ML estimates for materials that may not exist (not calculations)

crystal & method & remark & electron barrier [eV] \\
\hline
V3Pt on GaN(0001) & ML-r2SCAN with HSE06 band edges & this method failed a lab check & 0.48 \\
VNi2 on GaAs(001) & ML-r2SCAN with HSE06 band edges & this method failed a lab check & 0.67 \\
Nb3Ga on a GaN(10-10) substrate & ML-r2SCAN with HSE06 band edges & this method failed a lab check & 0.88 \\
PdSn on an AlGaN2(0001) substrate & ML-r2SCAN with HSE06 band edges & this method failed a lab check & 1.73 \\
Ti2N on an InP(110) substrate & ML-r2SCAN with HSE06 band edges & this method failed a lab check & 0.31 \\
V3Sb on an AlGaN2(0001) substrate & ML-r2SCAN with HSE06 band edges & this method failed a lab check & 1.00 \\
HfNi2Ga on a GaN(10-10) substrate & ML-r2SCAN with HSE06 band edges & this method failed a lab check & 0.79 \\
Zr3Ga2 on a H-terminated diamond(111) substrate & ML-r2SCAN with HSE06 band edges & this method failed a lab check & 4.60 \\